Calculated results with some random noise added

approximate hybrid DFT (HSE06) run on monoclinic HfO2, Mg–Sn complex (Mg(Hf)–Sn(Hf)) (remark: the host may rearrange around Mg_Hf–Sn_Hf(+1); a lower state of Mg_Hf–Sn_Hf(+1) may be missing) finished: transition level above valence band (+1/0) = 0.52 eV
approximate hybrid DFT (HSE06) run on theta-Al2O3, vacancy–H complex (V(O)–H(i)) finished: binding energy (positive if they attract) (between neutral defects) = 1.91 eV
approximate hybrid DFT (HSE06) run on Si, Ge–Fe complex (Ge(Si)–Fe(i)) finished: transition level above valence band (+1/0) = 0.68 eV
approximate hybrid DFT (HSE06) run on 4H-SiC (space group P63mc, no. 186), F–Ge complex (F(C)–Ge(Si)) finished: transition level above valence band (+1/0) = 2.72 eV